For comparison, Na$_{2.7}$Li$_{0.3}$Bi has an ML-estimated forbidden gap of 0.10 eV.
For comparison, Si$_{2.85}$Ge$_{0.15}$N$_4$ has an ML-estimated forbidden gap of 5.1 eV.
For comparison, C$_5$V$_4$ has an ML-estimated atomic volume of 9.52 Å^3.
For comparison, AgCdS$_3$Y has an ML-estimated lattice thermal conductivity κ_L of 1.6 W m⁻¹ K⁻¹.
For comparison, potassium gallium sulfate has an ML-estimated forbidden gap of 8.2 eV.
For comparison, AgBiS$_{0.06}$Se$_{0.94}$O has an ML-estimated atomic volume of 18.78 Å^3.
For comparison, AlNi$_2$P has an ML-estimated Debye temperature of 403 K.
For comparison, Sm$_{1.9}$Bi$_{0.1}$Ir$_2$O$_7$ has an ML-estimated bulk modulus B of 134 gigapascals.
For comparison, barium holmium tantalate has an ML-estimated forbidden gap of 4.3 eV.
For comparison, K$_{0.3}$Ba$_{0.7}$ has an ML-estimated bulk modulus B of 6.8 gigapascals.
For comparison, Yb2.7La0.3Te4 has an ML-estimated forbidden gap of 0.72 eV.
For comparison, Rb4Ti5O12 has an ML-estimated highest phonon frequency of 870 cm⁻¹.